Crystal	Space group	System	Theory	Remark	Result
amorphous (SnO2)0.335(ZrO2)0.346(Ta2O5)0.117(ZnO)0.201	-	-	ML-r2SCAN+rVV10	a learned potential made the glass	formation energy per atom (E_form) -2.67 eV atom⁻¹
amorphous In82Au11Ga7 oxide	-	-	ML-DFT-r2SCAN	a learned potential made the glass	static k value 16.1
rhombohedral Rb3NaPbCl6	R-3c	at 300 K	ML-r2SCAN+U+rVV10	-	κ_lat without phonon-isotope scattering 0.63 W m⁻¹ K⁻¹
Ba3Y2Ge2Se4	R-3m	(01-15) surface	ML-r2SCAN+rVV10	-	work function Φ 2.84 eV